According to ML-r2SCAN+rVV10 with HSE06 band edges, a substitutional Ti impurity at the Nb site (Ti(Nb)) in Cu6 Nb1 Se8 V1 in No. 111 (at the defect's most favorable μ limit) (remark: further charges may be stable) has a formation energy with Fermi level in mid gap of -0.22 eV.
According to ML-HSEsol, Ba16 O48 Ru1 Ti12 Zr3 in No. 1 has a predicted band gap of 2.17 eV.
According to ML-r2SCAN+rVV10 with HSE06 band edges, V(110) deposited on TiO2-ended cubic perovskite-type BaTiO3(001) has an electron barrier of -0.13 eV.
According to ML-r2SCAN meta-GGA, Bi in an hcp Co matrix (T = 400 K) has a free energy of segregation to grain boundaries of -0.96 eV.
At the ML-r2SCAN+rVV10 with HSE06 band edges level, the NiAl(110)/single-layer α-In2Se3 (octahedral In down) contact (remark: this method failed a lab check) shows an electron barrier of -0.15 eV.
At the ML-r2SCAN meta-GGA level, amorphous SiO2/HfO2 with a dipole layer of Yb oxide (remark: a learned potential made the glass; this method failed a lab check; the HfO2 is largely crystalline) shows a threshold shift of -0.253 V.
According to ML-r2SCAN meta-GGA, Sc3Al2Cu4Pd3 in F-43m has a plasma frequency of 4.07 eV.
At the ML-r2SCAN meta-GGA level, Ni1 Rh1 Sb2 Ti2 in No. 160 shows a shear modulus of 59 GPa.
According to ML-HSE06 hybrid DFT, a substitutional Si impurity at the Al site (SiAl) in Al1 Cd2 Li1 S4 in No. 121 (remark: further charges may be stable) has a transition level above valence band (+1/0) of 3.25 eV.
According to ML-r2SCAN+rVV10, Sr3Cd2Au10S10 in I-4m2 has a formation energy of -0.71 eV/atom.
According to ML-r2SCAN+rVV10, a (114) slab of I4 Li1 Tl1 in No. 88 has an ionization potential of 6.56 eV.
At the ML-r2SCAN meta-GGA level, Ca3Mo on an a-ZrO2 substrate, interfacial oxygen 7 nm⁻² (remark: a learned potential made the glass) shows a unrelaxed work of separation of 3.30 J/m².